Estimates, from a fitted model

For each compound: ML-estimated E_g [eV]; ML-estimated total thermal conductivity [W/(m K)]; ML-estimated bulk modulus [GPa]; ML-estimated volume per atom [Å³ per atom]
LiLaTa2O7: 4.00 1.7 101 12.9
Ba2V2Se3O15: 2.80 1.7 43.0 14.6
Dy0.43Lu0.57VO4: 3.63 6.5 137 13.2
ordered Mg1.5Zn0.5H3BrO3: 5.59 2.1 37.7 11.9
InAg5Se4: 0.85 0.27 48.1 23
Na2Nb4Te4O19: 3.57 1.3 56 14.0
KCoS2 (No. 15): 1.08 4.0 35.4 23
Sc0.7Gd0.3Al3B4O12: 6.72 7.9 188 8.9